HfTh3K8Te12 (C2, No. 5) by ML-r²SCAN → K0 21 GPa
Au3Ag10Cd6Ta3Ca4 (P3, No. 143) by ML-r²SCAN → K0 80 GPa
OsRe7As4 (P-3m1) by ML-r²SCAN → K0 200 GPa
Bi2In2Te5 (P3m1) by ML-r²SCAN+rVV10 → K0 29 GPa
Hf3Ta2Al3B3W3Au (P4mm, No. 99) by ML-r²SCAN → K0 198 GPa
AlNiLiO4 (P4_122, No. 91) by ML-r²SCAN+U → K0 166 GPa
Mg3Na2 (Fdd2, No. 43) by ML-r²SCAN → K0 20 GPa
Ni2Ga8Al3Zr4Ge3 (I-4m2, No. 119) by ML-r²SCAN → K0 117 GPa
InGa7Sb8 (F-43m, No. 216) by ML-r²SCAN → K0 52 GPa
NpPtNi2O8 (Cmmm, No. 65) by ML-r²SCAN+U → K0 173 GPa
Pd7Ni3VTa3Ca (Cm, No. 8) by ML-r²SCAN → K0 168 GPa
Rb3Hf2OsN3O9 (I4/mmm) by ML-r²SCAN → K0 113 GPa
Pt15B16As (Cm, No. 8) by ML-r²SCAN → K0 204 GPa
SeY2ScNi4 (Pmm2, No. 25) by ML-r²SCAN → K0 97 GPa
La3Pt8Au (R3m) by ML-r²SCAN → K0 163 GPa
MgGeTe2 (R-3m, No. 166) by ML-r²SCAN+rVV10 → K0 53 GPa